Estimated by a model fitted to DFT

HfN(001) with a Zn(0001) overlayer was studied in surrogate r2SCAN+rVV10 (remark: this method has passed no lab check, and failed one on pairs that react), where its work of separation W_sep equals 1.9 J m-2.
Within surrogate r2SCAN+rVV10, a Be(0001) [P6_3/mmc]/LaGa2(10-11) [P6/mmm] stack is found to have a work of separation W_sep of 2.18 J m-2.
a Cu(111) [Fm-3m]/NiAl(111) [Pm-3m] stack was studied in surrogate r2SCAN+rVV10, where its work of separation W_sep equals 3.35 J m-2.
Within surrogate r2SCAN+rVV10, a TaMoN(001) [P4/nmm]/Sc2Se3(001) [Fddd] stack (remark: this method failed a lab check: work of separation) is found to have a work of separation W_sep of 0.89 J m-2.
ReO3(110) with a Ni(001) overlayer was studied in surrogate r2SCAN+rVV10 (remark: this method has passed no lab check, and failed one on pairs that react), where its work of separation W_sep equals 1.38 J m-2.
a La3TaO7(001) [Cmcm]/Cu2GeSe3(010) [Cc] stack was studied in surrogate r2SCAN+rVV10, where its work of separation W_sep equals 1.04 J m-2.
Within surrogate r2SCAN+rVV10, a Ta5Si3(110) [I4/mcm]/TbZn(100) [Pm-3m] stack is found to have a work of separation W_sep of 3.59 J m-2.
Within surrogate r2SCAN+rVV10, a Nb(100) [Im-3m]/V2B3(010) [Cmcm] stack is found to have a work of separation W_sep of 4.91 J m-2.
Within surrogate r2SCAN+rVV10, a PtO2(100) [Pnnm]/ScF3(110) [Pm-3m] stack is found to have a work of separation W_sep of 1.78 J m-2.
a BaCu2O2(001) [I4_1/amd]/SiSe2(110) [Ibam] stack was studied in surrogate r2SCAN+rVV10, where its work of separation W_sep equals 0.66 J m-2.
a Nb3Te(111) [Pm-3n]/InSbS3(001) [Pnma] stack was studied in surrogate r2SCAN+rVV10 (remark: this method failed a lab check: work of separation), where its work of separation W_sep equals 2.66 J m-2.
Within surrogate r2SCAN+rVV10, a Ti3InN(100) [Pm-3m]/CdSe(10-10) [P6_3mc] stack (remark: this method failed a lab check: work of separation) is found to have a work of separation W_sep of 1.64 J m-2.
Within surrogate r2SCAN+rVV10, a Ca3Ti2O7(100) [Cmc2_1]/BaWO4(112) [I4_1/a] stack is found to have a work of separation W_sep of 0.95 J m-2.
a MoO3(100) [Pnma]/MnSe(100) [Fm-3m] stack was studied in surrogate r2SCAN+rVV10, where its work of separation W_sep equals 0.81 J m-2.
a CsPbBr3(100) [Pm-3m]/SnO(001) [P4/nmm] stack was studied in surrogate r2SCAN+rVV10, where its work of separation W_sep equals 0.31 J m-2.
Within surrogate r2SCAN+rVV10, a ZrTe5(010) [Cmcm]/HfTe2(0001) [P-3m1] stack is found to have a work of separation W_sep of 0.23 J m-2.